Machine-learning estimates, not calculations

Pm-3m LaAlO3(110) on P21/c LaTaO4(001) / ML-estimated r²SCAN+rVV10 / ideal work of separation (W_sep): 1.99 J m-2
tetragonal SrWO4 (112)/cubic BN (110) interface / ML-estimated r²SCAN+rVV10 / ideal work of separation (W_sep): 1.08 J m-2